Machine-learning estimates, not calculations

{"formula": "zinc-blende SiGe", "case": "(Cr_Si + P_Ge) complex, long-range-ordered alloy", "xc": "surrogate HSE06", "remark": "shallow levels aren't counted", "transition level below conduction band (+1/0) [eV]": 0.59}
{"formula": "2H-tungsten(IV) sulfide", "case": "(Re_W + Cuᵢ) complex", "xc": "estimated HSE06", "remark": "shallow levels aren't counted", "transition level below conduction band (+1/0) [eV]": 0.78}
{"formula": "rutile germanium(IV) oxide", "sg": "P4₂/mnm, no. 136", "case": "(Na_Ge + Mnᵢ) complex", "xc": "ML-HSE06", "remark": "shallow levels aren't counted", "transition level below conduction band (+2/+1) [eV]": 2.63}
{"formula": "α-aluminum(III) oxide", "case": "(B_Al + Te_O) complex", "xc": "ML-estimated HSE06", "remark": "shallow levels aren't counted", "transition level below conduction band (+4/+3) [eV]": 7.22}
{"formula": "elemental silicon-I", "case": "(Y_Si + Cuᵢ) complex", "xc": "ML-estimated HSE06", "remark": "shallow levels aren't counted", "transition level below conduction band (+1/0) [eV]": 0.86}
{"formula": "tetragonal rutile tin(IV) oxide", "case": "(Al_Sn + Ca_Sn) complex", "xc": "estimated HSE06", "remark": "shallow levels aren't counted", "transition level below conduction band (-1/-2) [eV]": 1.32}
{"formula": "β-gallium sesquioxide", "sg": "C2/m, no. 12", "case": "(P_O + Naᵢ) complex", "xc": "ML-estimated HSE06", "remark": "shallow levels aren't counted", "transition level below conduction band (+2/0) [eV]": 1.91}
{"formula": "cubic yttrium sesquioxide", "sg": "Ia3̄, no. 206", "case": "(As_Y + Si_Y) complex", "xc": "ML-HSE06", "remark": "shallow levels aren't counted", "transition level below conduction band (+3/+1) [eV]": 3.07}
{"formula": "cubic Sc2O3", "sg": "Ia-3", "case": "S on O's site next to interstitial Fe", "xc": "ML-estimated HSE06", "remark": "shallow levels aren't counted", "transition level below conduction band (+4/+3) [eV]": 4.37}
{"formula": "wurtzite GaN", "sg": "P63mc", "case": "interstitial Be next to interstitial K", "xc": "surrogate HSE06", "remark": "shallow levels aren't counted", "transition level below conduction band (+3/+1) [eV]": 0.31}
{"formula": "alpha-tin(II) oxide", "sg": "P4/nmm, no. 129", "case": "(Ag_Sn + N_O) complex", "xc": "ML-HSE06", "remark": "shallow levels aren't counted", "transition level below conduction band (+1/0) [eV]": 0.51}
{"formula": "monoclinic HfO2", "sg": "P21/c", "case": "Ta on Hf's site next to interstitial Li", "xc": "estimated HSE06", "remark": "shallow levels aren't counted", "transition level below conduction band (0/-1) [eV]": 0.11}
{"formula": "magnesium monoxide", "sg": "Fm3̄m, no. 225", "case": "(Ba_Mg + Sr_Mg) complex", "xc": "ML-estimated HSE06", "remark": "shallow levels aren't counted", "transition level below conduction band (+1/0) [eV]": 5.94}
{"formula": "diamond-cubic Ge", "sg": "Fd-3m", "case": "Sb on Ge's site next to interstitial Mn", "xc": "estimated HSE06", "remark": "shallow levels aren't counted", "transition level below conduction band (+2/+1) [eV]": 0.39}
{"formula": "4H-carborundum", "case": "H incorporated on the Si sublattice complexed with the vanadium interstitial", "xc": "ML-estimated HSE06", "remark": "shallow levels aren't counted", "transition level below conduction band (+1/0) [eV]": 1.92}
{"formula": "wurtzite zinc monoxide", "sg": "P6₃mc, no. 186", "case": "(C_Zn + N_O) complex", "xc": "surrogate HSE06", "remark": "shallow levels aren't counted", "transition level below conduction band (+4/+1) [eV]": 2.28}
{"formula": "C", "sg": "Fd-3m", "case": "vacancy of C next to interstitial Cr", "xc": "ML-predicted HSE06", "remark": "shallow levels aren't counted", "transition level below conduction band (-1/-2) [eV]": 0.09}
{"formula": "alpha-beryllium monoxide", "case": "(F_O + Nᵢ) complex", "xc": "ML-estimated HSE06", "remark": "shallow levels aren't counted", "transition level below conduction band (+2/+1) [eV]": 7.82}
{"formula": "wurtzite AlN", "sg": "P63mc", "case": "Nb on Al's site next to interstitial Cl", "xc": "ML-HSE06", "remark": "shallow levels aren't counted", "transition level below conduction band (0/-1) [eV]": 1.25}
{"formula": "α-quartz silicon(IV) oxide", "sg": "P3₂21, no. 154", "case": "(B_Si + Li_Si) complex", "xc": "ML-estimated HSE06", "remark": "shallow levels aren't counted", "transition level below conduction band (-2/-3) [eV]": 3.14}
{"formula": "zinc-blende ZnS", "case": "(V_Zn + Niᵢ) complex", "xc": "ML-estimated HSE06", "remark": "shallow levels aren't counted", "transition level below conduction band (0/-1) [eV]": 1.89}
{"formula": "anatase (titanium(IV) oxide)", "case": "(C_Ti + V_Ti) complex", "xc": "estimated HSE06", "remark": "shallow levels aren't counted", "transition level below conduction band (+1/0) [eV]": 2.78}